# Approximate values from a learned model for known or invented materials (not calculations)

| formula | symmetry | system | theory | E_form [eV] |
|---|---|---|---|---|
| rhombohedral Al2 Au2 Ga1 Sc5 | #160 | neutral vacant Au site (VAu), Au-rich | ML-r²SCAN | 2.32 |
| tetragonal Ga5 Ge3 Mo2 N3 P2 Y20 | #123 | neutral vacant N site (VN), N-rich | ML-r²SCAN | 3.89 |
| orthorhombic Cu1 Ga3 Nd2 | #44 | neutral vacant Nd site (VNd), Nd-rich | ML-r²SCAN | 3.88 |
| tetragonal O5 Si1 V1 Zn2 | #129 | neutral vacant O site (Va_O), O-rich | ML-r²SCAN+U | 5.07 |
| Mn7NbCo7Si29B | I4/m | neutral Si vacancy, Si-rich | ML-r²SCAN | 0.59 |
| orthorhombic Ge6 In5 Pr4 | #36 | neutral vacant In site (VIn), In-rich | ML-r²SCAN | 0.25 |
| BaMg3(BO3)2F2 | P-3 | neutral Ba vacancy, Ba-rich | ML-r²SCAN | 11.49 |
| monoclinic Ag2 Cu1 Pd8 | #12 | neutral vacant Ag site (VAg), Ag-rich | ML-r²SCAN | 1.40 |